Estimates, from a fitted model

For each compound: ML-estimated phononic thermal conductivity [W m⁻¹ K⁻¹]; ML-estimated thermal conductivity k [W/(m K)]; ML-estimated Debye temperature Θ_D [kelvins]; ML-estimated highest phonon frequency [cm⁻¹]
Sb2Pt3S2, 2.12, 8, 150, 340
Au2Sn3Ti3Y2, 4.08, 2.0, 280, 240
Na3AlAs2, 1.23, 1.7, 270, 370